Estimated by a model fitted to DFT

| formula | functional | remark | ideal work of separation (W_sep) [J/m2] |
|---|---|---|---|
| Ni (001)/LaB6 (111) | ML-predicted r2SCAN+rVV10 | this method has passed no lab check, and failed one on pairs that react | 3.12 |